Neural-network predictions for known or invented materials

Compound; Symmetry; Case; Method; Directionally averaged tensile surface stress [N/m]
RbBaN3H6; P2_1/c; (100) face; ML-r2SCAN; 0.11
MgCr2; P4_2/mnm; (100) face; ML-r2SCAN; 0.49
Al2Au2Ca; P-3; (10-10) face; ML-r2SCAN; 0.28
Zn2Cu2F7; Fd-3m; (110) face; ML-r2SCAN; 0.76
SnAuV; P4/nmm; (001) face; ML-r2SCAN; 1.09
Sc3GaZn2Te8; R-3m; (10-17) face; ML-r2SCAN+rVV10; 0.16
AuMg4Ca; Pmma; (101) face; ML-r2SCAN; 0.46
Hf2N2Se; Immm; (105) surface; ML-r2SCAN; 1.59
Mg5Te4S; R3m; (11-20) face; ML-r2SCAN+rVV10; 0.24
Li16IBr7O4; I4/mmm; (110) surface; ML-r2SCAN+rVV10; 0.31
Pd6CrMg5; Immm; (001) face; ML-r2SCAN; 1.17
C15 Pt2Eu; -; (111) face; ML-r2SCAN; 2.32
La2ScN; Cmmm; (010) face; ML-r2SCAN; 0.70
AgCu2La2Sb2Te5; I-42m; (101) face; ML-r2SCAN; 0.48
Ba2PIrO6; P-1; (111) face; ML-r2SCAN; 0.76
AlIn7P8; F222; (031) face; ML-r2SCAN+rVV10; 0.56
TlSe; C2/m; (100) surface; ML-r2SCAN+rVV10; 0.29
Co2TaSc2; Immm; (010) face; ML-r2SCAN; 1.53
Ni2ZrSc; Fm-3m; (110) face; ML-r2SCAN; 2.29
InAsSe; Pm; (100) face; ML-r2SCAN; 0.12
Ge2SbO4; I4/mmm; (001) surface; ML-r2SCAN; 0.60
Ni2NbHf; Pmmn; (001) face; ML-r2SCAN; 2.11
SrUHfS6; P-31c; (10-12) surface; ML-r2SCAN+rVV10; 0.36
Mg7HgTe8; F-43m; (110) face; ML-r2SCAN+rVV10; 0.22